A fitted model's guesses for known or invented materials (not calculations)

CaHfGe2O7 (space group I4/mmm), (001) surface, from the bulk band edges / ML-r2SCAN / E_vac − E_VBM 7.51 eV
Li₂U₃O₇(PO₄)₂ (space group I4₁/amd), (1 1 2) slab, from the bulk band edges / ML-r2SCAN+U / E_vac − E_VBM 7.86 eV
ScAs3Se6 (space group P21/m), (10-1) surface, from the bulk band edges / ML-HSE06 / E_vac − E_VBM 5.09 eV
Mg₂Al₂C₂S (space group R3̄m), (0001) slab, from the bulk band edges / ML-HSE06 / E_vac − E_VBM 4.21 eV
sodium fluoride (NaF) (space group P6₃/mmc), (101̄0) slab, from the bulk band edges / ML-HSE06 / E_vac − E_VBM 7.96 eV
yttrium orthoferrite (YFeO₃) (space group Pnma), (0 1 3) slab, from the bulk band edges / ML-HSE06 / E_vac − E_VBM 6.92 eV
Ca₃Al₂As₄ (space group C2/c), (0 1 0) slab, from the bulk band edges / ML-r2SCAN / E_vac − E_VBM 3.88 eV
Mo₇SiS₁₆ (space group Cm), (0 1 0) slab, from the bulk band edges / ML-HSE06 / E_vac − E_VBM 5.59 eV
TiSnO4 (space group Cmm2), (111) surface, from the bulk band edges / ML-r2SCAN / E_vac − E_VBM 7.53 eV
C14H13N3O3 (space group Cc), (33-1) surface, from the bulk band edges / ML-HSE06 / E_vac − E_VBM 5.99 eV
Be2P2Se6 (space group R-3), (0001) surface, from the bulk band edges / ML-r2SCAN+rVV10 / E_vac − E_VBM 6.01 eV
GaSiO₂N (space group C2/m), (0 0 1) slab, from the bulk band edges / ML-r2SCAN / E_vac − E_VBM 7.72 eV
NaVMoO₆ (space group Cm), (0 0 1) slab, from the bulk band edges / ML-HSE06 / E_vac − E_VBM 7.96 eV
Cs₂MnS₂ (space group Ibam), (1 1 0) slab, from the bulk band edges / ML-r2SCAN+rVV10 / E_vac − E_VBM 2.19 eV
KDyTe₂ (space group R3̄m), (011̄2) slab, from the bulk band edges / ML-HSE06 (remark: 4f levels left out) / E_vac − E_VBM 4.91 eV
aluminium monoxide (AlO) (space group I4/mmm), (0 0 1) slab, from the bulk band edges / ML-HSE06 / E_vac − E_VBM 6.29 eV
IrSbS₄ (space group C2/m), (2 0 1̄) slab, from the bulk band edges / ML-HSE06 / E_vac − E_VBM 6.20 eV
BeSiP2 (space group I-42d), (001) surface, from the bulk band edges / ML-r2SCAN / E_vac − E_VBM 5.97 eV
WPF₆ (space group R3̄), (0001) slab, from the bulk band edges / ML-r2SCAN+U / E_vac − E_VBM 6.58 eV
BaCa₅O₆ (space group C2/m), (2 0 1) slab, from the bulk band edges / ML-r2SCAN / E_vac − E_VBM 3.71 eV
SbP₃O₉ (space group P1̄), (0 1 1̄) slab, from the bulk band edges / ML-HSE06 / E_vac − E_VBM 9.16 eV
Sr₂Cu₂S₃ (space group C2/m), (1 0 1) slab, from the bulk band edges / ML-HSE06 / E_vac − E_VBM 4.40 eV
CuIrTaO₆ (space group P4₂nm), (1 1 0) slab, from the bulk band edges / ML-r2SCAN / E_vac − E_VBM 6.49 eV
RbSiAu₄S₂ (space group Pnna), (1 0 3) slab, from the bulk band edges / ML-HSE06 / E_vac − E_VBM 5.26 eV
C₅H₆N₂O₂S (space group P1̄), (0 1 2) slab, from the bulk band edges / ML-r2SCAN+rVV10 / E_vac − E_VBM 5.93 eV
Na₂PO₂N (space group Cmc2₁), (1 0 0) slab, from the bulk band edges / ML-HSE06 / E_vac − E_VBM 4.34 eV
Ca2Cu2ThS5 (space group C2/m), (001) surface, from the bulk band edges / ML-HSE06 / E_vac − E_VBM 5.79 eV
PbIn₂O₄ (space group Ama2), (1 0 0) slab, from the bulk band edges / ML-HSE06 / E_vac − E_VBM 6.59 eV
Ba₄InIrO₈ (space group Cmmm), (0 0 1) slab, from the bulk band edges / ML-HSE06 / E_vac − E_VBM 4.23 eV
Mg3ZrO5 (space group I4/mcm), (112) surface, from the bulk band edges / ML-r2SCAN+rVV10 / E_vac − E_VBM 4.64 eV
NaPtF5 (space group C2/c), (010) surface, from the bulk band edges / ML-HSE06 / E_vac − E_VBM 9.04 eV
C₂₀H₁₆Cu₂N₄O₂₁V₈ (space group P1̄), (1̄ 1 1) slab, from the bulk band edges / ML-HSE06 / E_vac − E_VBM 6.57 eV